ML-r2SCAN predicts that ZnIn₂Te₃S [P1, #1] has a highest longitudinal piezoelectric constant e of 0.25 C m⁻².
ML-r2SCAN gives NbNiRuAg [Pmmm] a universal anisotropy factor AU of 0.66.
ML-r2SCAN gives BiZnInF6 [P312] a birefringence magnitude of 0.028.
ML-HSE06 predicts that CaZnNiF₆ [P3̄1c, #163] has a n of 1.474.